Predictions of a model fitted to DFT.

formula	space group	functional	result
Na8Mn7FeAg8Te16	P3m1	ML-r²SCAN+rVV10	electron effective mass m* 4 m_e
orthorhombic Ba3MnNb2O9	Pnma	ML-DFT-HSE06	ε∞ 4.4